Estimates for ideal, clean interfaces

Crystal  Functional  Remark  W_sep [J/m^2]
Pnma SrH2(100) with a R-3m HgIn(01-12) overlayer  surrogate r2SCAN+rVV10  this method failed a lab check: work of separation  0.8
R-3m Bi2Te3(0001) with a Cmcm DyCl3(010) overlayer  surrogate r2SCAN+rVV10  -  0.2
Pb(001)/ZnTiO3(0001)  surrogate r2SCAN+rVV10  this method failed a lab check: a work of adhesion's change between two substrates  0.6
Pnma YFeO3(110) with a Pm-3m NbRh3(111) overlayer  surrogate r2SCAN+rVV10  this method failed a lab check: work of separation  2.5